Output of a DFT surrogate for possibly hypothetical materials

Calculations on Cd₃SeO₆ [R3̄] with ML-r2SCAN meta-GGA yield a magnetization M of 0.00 μ_B/atom.